formula & symmetry & functional & hole mass [m_0] \\
\hline
Ba2Sr3Mg4Fe3N9 & Pm & ML-DFT-r2SCAN & 4.2 \\